Calculated results with some random noise added

| compound | system | method | remark | transition level (+8/+6) below Ec [eV] |
|---|---|---|---|---|
| monoclinic HfO2 | (C(O) + C(O)) complex | approximate HSE06 | C_O–C_O(+8) may not be converged; C_O–C_O(+6) may not be converged; the host may rearrange around C_O–C_O(+8); a level of C_O–C_O may be missing | 5.32 |